Crystal & Space group & Method & Plasma energy [eV] \\
\hline
ErCo3Ga2 & P6/mmm, #191 & ML-r2SCAN & 3.0 \\
TiBeRu$_2$ & P4/mmm, #123 & ML-r2SCAN & 6.7 \\